At the ML-r2SCAN level, BaCaZn4 (F-43m) shows a plasmonic quality −ε1/ε2 at 633 nm of 0.94.

At the ML-r2SCAN level, tetragonal UIn4Al8 (I4/mmm, No. 139) shows a plasmonic quality −ε1/ε2 at 633 nm of 0.78.

According to ML-r2SCAN, Ga15Ag15W2 (Cmmm) has a plasmonic quality −ε1/ε2 at 633 nm of 0.61.

According to ML-r2SCAN, tetragonal WRh8 (I4/mmm, No. 139) has a plasmonic quality −ε1/ε2 at 633 nm of 0.44.

At the ML-r2SCAN level, V6Ga5Al (P2/m) shows a plasmonic quality −ε1/ε2 at 633 nm of 0.01.

According to ML-r2SCAN, La2Rh2Al3 (C2/m) has a plasmonic quality −ε1/ε2 at 633 nm of 0.14.

At the ML-r2SCAN level, tetragonal Ag5PdNi4 (P4/mmm, No. 123) shows a plasmonic quality −ε1/ε2 at 633 nm of 0.65.

According to ML-r2SCAN, orthorhombic YAu6Zn6 (Immm, No. 71) has a plasmonic quality −ε1/ε2 at 633 nm of 0.89.

At the ML-r2SCAN level, monoclinic HfAu3Al (P21/m, No. 11) shows a plasmonic quality −ε1/ε2 at 633 nm of 0.08.

According to ML-r2SCAN, tetragonal Nd2Pd5Sn (I4mm, No. 107) has a plasmonic quality −ε1/ε2 at 633 nm of 0.12.

At the ML-r2SCAN level, rhombohedral Ba2PdGaAl6 (R-3m, No. 166) shows a plasmonic quality −ε1/ε2 at 633 nm of 0.03.

According to ML-r2SCAN, orthorhombic Sr12Zn2GaAg2Pt (Immm, No. 71) has a plasmonic quality −ε1/ε2 at 633 nm of 0.79.

At the ML-r2SCAN level, orthorhombic Ti5Sn2S (Ama2, No. 40) shows a plasmonic quality −ε1/ε2 at 633 nm of 0.06.

According to ML-r2SCAN, hexagonal Ca3In5Ni2Ag2Au (P-62m, No. 189) has a plasmonic quality −ε1/ε2 at 633 nm of 0.55.

According to ML-r2SCAN, Ta2Ti9PdS7 (Pm) has a plasmonic quality −ε1/ε2 at 633 nm of 0.11.

According to ML-r2SCAN, tetragonal TiCr2Be4 (I4/mmm, No. 139) has a plasmonic quality −ε1/ε2 at 633 nm of 0.05.

At the ML-r2SCAN level, cubic Mg7Bi (Fm-3m, No. 225) shows a plasmonic quality −ε1/ε2 at 633 nm of 0.86.

At the ML-r2SCAN level, tetragonal La2Ag3Ga4Ge (P-4m2, No. 115) shows a plasmonic quality −ε1/ε2 at 633 nm of 0.16.

According to ML-r2SCAN, Mg3Pd2Cu (P4/mmm) has a plasmonic quality −ε1/ε2 at 633 nm of 1.65.

According to ML-r2SCAN, Cu9Zr3Ge (R-3m) has a plasmonic quality −ε1/ε2 at 633 nm of 0.34.

According to ML-r2SCAN, orthorhombic NbIrSi (Pnma, No. 62) has a plasmonic quality −ε1/ε2 at 633 nm of 0.00.

According to ML-r2SCAN, hexagonal Y3Ni2In3 (P-62m, No. 189) has a plasmonic quality −ε1/ε2 at 633 nm of 0.23.

At the ML-r2SCAN level, hexagonal Tb2MnIr3 (P63/mmc, No. 194) shows a plasmonic quality −ε1/ε2 at 633 nm of 0.03.

According to ML-r²SCAN+rVV10, monoclinic Ca2Sc6Ta3Sb9Se4 (P21/c, No. 14) has a plasmonic quality −ε1/ε2 at 633 nm of 0.00.

At the ML-r2SCAN level, Ba15Sr2Ca8Sn15 (C2/m) shows a plasmonic quality −ε1/ε2 at 633 nm of 0.00.

At the ML-r2SCAN level, SrPd2Ga (R-3m) shows a plasmonic quality −ε1/ε2 at 633 nm of 0.74.

According to ML-r2SCAN, tetragonal SrCaGaSnGeAu3 (P4/nmm, No. 129) has a plasmonic quality −ε1/ε2 at 633 nm of 0.34.

At the ML-r2SCAN level, tetragonal Ca2Co3PtP4 (P-4m2, No. 115) shows a plasmonic quality −ε1/ε2 at 633 nm of 0.18.

At the ML-r2SCAN level, trigonal Pd4Rh3Al2 (P-3m1, No. 164) shows a plasmonic quality −ε1/ε2 at 633 nm of 0.54.

According to ML-r2SCAN, monoclinic Ag6Ga5 (C2/m, No. 12) has a plasmonic quality −ε1/ε2 at 633 nm of 1.26.

According to ML-r2SCAN, tetragonal Sr2Cu3InSn4 (P-4m2, No. 115) has a plasmonic quality −ε1/ε2 at 633 nm of 0.01.

According to ML-r2SCAN, orthorhombic Pd4PtAu5 (Fmm2, No. 42) has a plasmonic quality −ε1/ε2 at 633 nm of 0.53.